These calculated values have been blurred a little, so none is exact

compound; symmetry; system; functional; result
α-quartz O2Si; No. 154; oxygen vacancy (VO); approximate hybrid DFT (HSE06); transition level above valence band (0/-1) 8.07 eV
β-Ga2O3; No. 12; sulfur–zinc complex (SO–ZnGa); approximate hybrid DFT (HSE06); transition level above valence band (+1/-1) 1.72 eV